Formula & Symmetry & System & Functional & Remark & Result \\
\hline
LiBaAs & P$\bar{6}$m2 & La substituting for Ba, under the most favorable growth conditions for the defect & ML-r2SCAN+rVV10 with HSE06 band edges & further charges may be stable & formation energy with Fermi level in mid gap 0.0 eV \\
Ba$_{2}$ZnSb$_{2}$ & Ibam & Gd substituting for Ba, under the most favorable growth conditions for the defect & ML-r2SCAN+rVV10 with HSE06 band edges & further charges may be stable & formation energy with Fermi level in mid gap 0.7 eV \\
AgGaSe2 & I-42d & Ag on Ga's site, in the growth that favours it most & ML-r2SCAN with HSE06 band edges & further charges may be stable & formation energy with Fermi level in mid gap 0.9 eV \\
Ag$_{2}$SnTe$_{2}$Se & Cmc2$_{1}$ & O interstitial & an ML model of the study of a defect (r2SCAN+rVV10, against HSE06's band edges) & further charges may be stable & defect's formation energy in mid-gap, under the growth that favours it 1.4 eV \\
ordered Ba$_{0.5}$Ca$_{0.5}$ZnOSe & P3m1 & Zn vacancy defect, under the most favorable growth conditions for the defect & ML-r2SCAN with HSE06 band edges & further charges may be stable & formation energy with Fermi level in mid gap 1.8 eV \\
tin tetrabromide & P2$_{1}$/c & Se substituting for Br & an ML model of the study of a defect (r2SCAN+rVV10, against HSE06's band edges) & further charges may be stable & defect's formation energy in mid-gap, under the growth that favours it 1.3 eV \\
Tl$_{7}$AlP$_{8}$ & P$\bar{1}$ & antisite Al on the Tl sublattice, under the most favorable growth conditions for the defect & ML-r2SCAN+rVV10 with HSE06 band edges & further charges may be stable & formation energy with Fermi level in mid gap 0.8 eV \\
gallium(III) oxide & C2/m & H interstitial & an ML model of the study of a defect (r2SCAN, against HSE06's band edges) & further charges may be stable & defect's formation energy in mid-gap, under the growth that favours it 0.0 eV \\
Sr3InP3 & Cmce & Li on Sr's site, in the growth that favours it most & ML-r2SCAN+rVV10 with HSE06 band edges & further charges may be stable & formation energy with Fermi level in mid gap 1.2 eV \\
Sr$_{2}$Sn & Pnma & Tc substituting for Sn, under the most favorable growth conditions for the defect & ML-r2SCAN with HSE06 band edges & further charges may be stable & formation energy with Fermi level in mid gap 1.7 eV \\
Sr$_{2}$ZrGeO$_{6}$ & I4/m & H interstitial & an ML model of the study of a defect (r2SCAN, against HSE06's band edges) & further charges may be stable & defect's formation energy in mid-gap, under the growth that favours it 1.6 eV \\
Cu$_{2}$ZnSiTe$_{4}$ & I$\bar{4}$2m & H interstitial, under the most favorable growth conditions for the defect & ML-r2SCAN+rVV10 with HSE06 band edges & further charges may be stable & formation energy with Fermi level in mid gap 1.6 eV \\
ordered Li$_{2}$Cd$_{0.5}$Zn$_{0.5}$S$_{2}$ & P$\bar{4}$2m & Mg substituting for Li & an ML model of the study of a defect (r2SCAN, against HSE06's band edges) & further charges may be stable & defect's formation energy in mid-gap, under the growth that favours it 0.0 eV \\
Ca$_{3}$In$_{2}$Ge$_{3}$TeRh$_{2}$Se$_{9}$ & C2 & antisite In on the Rh sublattice, under the most favorable growth conditions for the defect & ML-r2SCAN with HSE06 band edges & further charges may be stable & formation energy with Fermi level in mid gap 1.4 eV \\
kanonaite (MnAlSiO$_{5}$) & - & O vacancy defect, under the most favorable growth conditions for the defect & ML-r2SCAN with HSE06 band edges & further charges may be stable & formation energy with Fermi level in mid gap 1.9 eV \\
Rb$_{3}$H$_{3}$P$_{2}$O$_{8}$ & C2/m & antisite H on the Rb sublattice, under the most favorable growth conditions for the defect & ML-r2SCAN with HSE06 band edges & further charges may be stable & formation energy with Fermi level in mid gap 1.1 eV \\
ordered Mg$_{0.125}$Cd$_{0.875}$Te & F$\bar{4}$3m & Li substituting for Cd, under the most favorable growth conditions for the defect & ML-r2SCAN+rVV10 with HSE06 band edges & further charges may be stable & formation energy with Fermi level in mid gap 0.2 eV \\
Sc$_{2}$GaO$_{4}$ & R3m & Sm substituting for Ga, under the most favorable growth conditions for the defect & ML-r2SCAN with HSE06 band edges & further charges may be stable & formation energy with Fermi level in mid gap 1.7 eV \\
Nb3Ga6C3N7 & P1 & N vacancy, in the growth that favours it most & ML-r2SCAN with HSE06 band edges & further charges may be stable & formation energy with Fermi level in mid gap 0.9 eV \\
GaAlSb2 & P-4m2 & Al on Ga's site, in the growth that favours it most & ML-r2SCAN+rVV10 with HSE06 band edges & further charges may be stable & formation energy with Fermi level in mid gap 0.0 eV \\
lanthanum indate & Pnma & Sn substituting for In, under the most favorable growth conditions for the defect & ML-r2SCAN with HSE06 band edges & further charges may be stable & formation energy with Fermi level in mid gap -0.7 eV \\
LaTbO$_{2}$Te & I4mm & H interstitial & an ML model of the study of a defect (r2SCAN, against HSE06's band edges) & further charges may be stable & defect's formation energy in mid-gap, under the growth that favours it 1.4 eV \\
Sr3In2S6 & C2/c & In vacancy, in the growth that favours it most & ML-r2SCAN with HSE06 band edges & further charges may be stable & formation energy with Fermi level in mid gap 1.5 eV \\
Ge4SbPTe4 & R3m & Sb on Te's site, in the growth that favours it most & ML-r2SCAN with HSE06 band edges & further charges may be stable & formation energy with Fermi level in mid gap 0.1 eV \\